Estimates from a network trained on simulations (not first-principles results):

hexagonal CrScB4 (chromium scandium boride) in P-62m, No. 189
functional: ML-r2SCAN
spin-orbit-corrected formation energy per atom: -0.65 eV per atom